Surrogate-model predictions

ML-HSE06 run on bixbyite In2O3 [Ia-3], C on In's site next to a vacancy of In finished: binding energy (positive if they attract) (C_In(+1) + v_In(-3) → C_In–v_In(-2)) = 2.08 eV
ML-estimated HSE06 run on 4H-SiC [P63mc], Ga on C's site next to P on Si's site (remark: shallow levels aren't counted) finished: transition level below conduction band (+1/0) = 2.42 eV
ML-estimated r²SCAN run on rhombohedral AlLaO₃, interstitial molybdenum (Moᵢ) diffusion, neutral finished: migration barrier = 1.53 eV
estimated HSE06 run on zinc-blende SiGe, P_Ge-C_Ge pair, alloy in an ordered configuration finished: binding energy (positive if they attract) (between neutral defects) = -0.05 eV
surrogate HSE06 run on ferroelectric orthorhombic HfO₂, Oᵢ-Hfᵢ pair (remark: shallow levels aren't counted) finished: transition level above valence band (+2/0) = 4.22 eV
ML-HSE06 run on A-type La₂O₃, Mo_La-C_La pair finished: binding energy (positive if they attract) (C_La(-3) + Mo_La(+1) → C_La–Mo_La(-2)) = 1.64 eV
surrogate HSE06 run on zinc-blende GaAs [F-43m], Be on Ga's site next to Cl on As's site finished: binding energy (positive if they attract) (Fermi level at the conduction band's bottom) = 0.49 eV
ML-r²SCAN run on rutile TiO₂, diffusion of oxygen-site bromine via oxygen vacancies, +1 charge state finished: migration barrier = 2.44 eV